None of the values below was calculated or measured; each is a machine-learned estimate of what the named method would yield. Some random noise has been added.

In the estimated r²SCAN description of interstitial Ta at the buried interface of NiSi-covered SiGe(110) (remark: an idealized interface), the interfacial segregation energy is about -2.9 eV.
According to estimated HSE, the binding energy of the complex (neutral defects, > 0 is attractive) for the Mo-vacancy pair (MoCd–VCd) in zinc blende CdTe equals about 1.8 eV.
For reference, the estimated HSE binding energy of the added interstitial for the complex formed when one Zn atom in an interstitial position joins a dopant-vacancy complex of composition B3V in diamond cubic elemental silicon (Fd$\bar{3}$m) (remark: all defects neutral) is 4.5 eV.
Method: estimated r2SCAN+rVV10; property: interfacial work of separation; structure: the Bi(0001)/V-ended V$_{2}$AlC(0001) (211 MAX structure) stack with F at a coverage of 0.57 ML between the layers (remark: this method has passed no lab check, and failed one on pairs that react); value: 1.3 J/m².
Checked the estimated r2SCAN+rVV10 relaxed work of adhesion for Cu(001)/B-ended TiB$_{2}$(0001) (aluminium diboride structure) with 11.4 atoms/nm² of Zr between film and substrate (remark: this method has passed no lab check, and failed one on pairs that react) and got about 4.3 J/m².
